These calculated values have been blurred a little, so none is exact.

Approximate HSE06 hybrid DFT puts the E(Si site, interior of Si) − E(main interface site) for Tl replacing Ge or Si at the interface between Si0.5Ge0.5 and the Si(110) substrate (1.19×10¹⁴ per cm²) (remark: the alloy is an ordered stand-in) at 0.26 eV.
Approximate r2SCAN+rVV10 with HSE06 band edges predicts the VBO (HfS3 − WS2) for 1L-WS2/1L-HfS3 (remark: this method failed a lab check: barrier for holes) to be -1.0 eV.
Method: approximate r2SCAN+rVV10 with HSE06 band edges; property: hole injection barrier; structure: Fd-3m TiW(100) [bcc (100)] on Pnma BiF3(010) (remark: this method failed a lab check: a barrier's change between two metals on one substrate); value: 5.0 eV.
Next is a complex of As at the Si position and Si on the C site in 4H-SiC (remark: As_Si–Si_C(+1) can rearrange into a lower defect; As_Si–Si_C can rearrange into a lower defect), where approximate HSE06 hybrid DFT puts the binding energy of the complex (> 0 is attractive) for As_Si^{•} + Si_C^{×} → (As_Si–Si_C)^{•} at about 0.70 eV.
In this work, the binding energy of the complex (> 0 is attractive) for neutral defects for a complex of C at the N position and N on the O site in sinoite (Si2N2O) at the approximate HSE06 hybrid DFT level is 0.5 eV.
In approximate HSE06 (VASP, unrelaxed, k points: 2), the change in n-type Schottky barrier height associated with sample 1 of Si0.5Ge0.5 contacted by amorphous Ni0.50(Si,Ge)0.50 with the Si atom at site 2 of plane 2 (adjacent to 2 Ge and 2 Si) replaced by Ga is about 0.27 eV.
The approximate r2SCAN meta-GGA number for the dopant segregation energy (interface minus Si bulk) of Ga in place of Ge or Si at the interface of Si0.5Ge0.5 on Si(110) (1.19×10¹⁴ per cm²) (remark: the alloy is an ordered stand-in) is about -0.3 eV.
